# Approximate values from a learned model for materials that may not exist

1. P63/mmc La(0001) on Pbca PdSe2(001): ML-r2SCAN+rVV10 with HSE06 band edges (remark: this method failed a lab check) n-type Schottky barrier 0.3 eV
2. amorphous SiO2-BaO-ZrO2 (27 mol% BaO and 21 mol% ZrO2, balance SiO2): ML-r2SCAN with HSE06's shift (remark: a learned potential made the glass; this method failed a lab check) estimated Tauc band gap 5.8 eV
3. Cu2PtZrO5 (#5), (10-1) face, from the bulk band edges: ML-r2SCAN+U ionisation energy 5.3 eV
4. Ge–amorphous Al0.9Si0.1O1.55 interface: ML-r2SCAN with hybrid band edges (remark: a learned potential made the glass; this method failed a lab check) conduction band offset ΔEc (positive if lower in the semiconductor) 3.0 eV
5. NbAs(001) on top of ZnSe(110): ML-r2SCAN+rVV10 (remark: this method failed a lab check) ideal work of separation (W_sep) 2.2 J m-2
6. InAlP (6.25% In)/GaAs interface, (110) orientation, at the in-plane lattice constant of Ge: ML-HSE06 + SOC (remark: this method failed a lab check) conduction band offset ΔEc (positive if lower in the first layer) 0.1 eV
7. Sr7Zr(BO3)6 (#148): ML-GW (G₀W₀@r2SCAN) estimated E_gap 7.1 eV
8. Cs2PaVSn2WO11 (#2): ML-DFT (r2SCAN) mh* 3.0 m₀
9. film of MoN on InP(001): ML-DFT (r2SCAN) specific interface energy γi -2.3 J m-2
10. YZn(100) on top of Cu3NbS4(100): ML-r2SCAN+rVV10 (remark: this method failed a lab check) ideal work of separation (W_sep) 2.3 J m-2
11. amorphous GeO2-Ga2O3-SiO2-ZrO2 (22.7 mol% Ga2O3, 14.7 mol% SiO2 and 9.8 mol% ZrO2, balance GeO2): ML-DFT (r2SCAN) (remark: a learned potential made the glass) εs 9
12. MnAuZn2 (Fm-3m), (110) surface: ML-DFT-PBEsol work function φ 4.7 eV
13. Na5CeTl6Cr4F26 (#3), (001) face: ML-r2SCAN+U surface formation energy 0.3 J m-2
14. amorphous TiO2-SiO2-MgO (35 mol% SiO2 and 12 mol% MgO, balance TiO2): ML-DFT (r2SCAN) (remark: a learned potential made the glass) energy of formation -2.9 eV per atom
15. Nd6Mg3Cu2Sn4 (#187): ML-DFT (r2SCAN) E_form -0.6 eV per atom
16. MgHgGeSiAsN3 (#1): ML-DFT (r2SCAN) bulk modulus B0 130 GPa
17. Y6Rh2O (#14), (10-1) face: ML-DFT (r2SCAN) work function φ 3.0 eV
18. Mg3In2O5F2 (#139): ML-DFT (r2SCAN) E_form -2.6 eV per atom
19. SiIrO4 (#65), (010) face: ML-RPBE chlorine adsorption energy calculated with the RPBE functional 0.3 eV
20. I-42d CuInTe2(110) on F-43m SiGe(110): ML-r2SCAN+rVV10 with HSE06 band edges valence band offset ΔEv (positive if lower in the substrate) -0.4 eV
21. SiOS (#182): ML-DFT (r2SCAN) ε∞ 3.1
22. yttrium tantalate (YTaO4) (#15), W(Ta) defect: ML-DD-RSH-CAM (remark: further charges may be stable) transition level ε(+/0) measured from the VBM 4.2 eV
23. monolayer HfSe2 on Cd(10-10): ML-r2SCAN+rVV10 ideal work of separation (unrelaxed) 0.4 J m-2
24. Sc2MgRh4In (#166): ML-DFT (r2SCAN) bulk modulus B0 153 GPa
25. amorphous Ga0.7Sc0.3O0.91N0.39 on GaN: ML-r2SCAN with hybrid band edges (remark: a learned potential made the glass; this method failed a lab check) conduction band offset ΔEc (positive if lower in the semiconductor) 0.5 eV
26. film of HfRu on BeTe(110): ML-r2SCAN with HSE06 band edges (remark: this method failed a lab check) n-type Schottky barrier 1.5 eV
27. GaN–amorphous Sn0.9La0.1O1.95 interface: ML-r2SCAN with hybrid band edges (remark: a learned potential made the glass; this method failed a lab check) conduction band offset ΔEc (positive if lower in the semiconductor) -1.0 eV
28. Ni2Te3O8 (C2/c): ML-DFT (r2SCAN) estimated E_gap 2.7 eV
29. Ba3O2Cl (#164): ML-DFT (r2SCAN) ρ(300 K) 62 micro-ohm cm
30. amorphous Mo16Sr12Ti61W11: ML-DFT (r2SCAN) (remark: a learned potential made the glass) formation energy E_f 0.2 eV per atom
31. BaCO3(001) on top of hexagonal MoTe2(0001): ML-r2SCAN+rVV10 (remark: this method failed a lab check) ideal work of separation (W_sep) 0.3 J m-2
32. barium yttrium oxide (BaY2O4) (#62), F(O) defect, optimal growth conditions for forming the defect: ML-r2SCAN with HSE06 band edges (remark: further charges may be stable) E_form (EF at midgap) -1.1 eV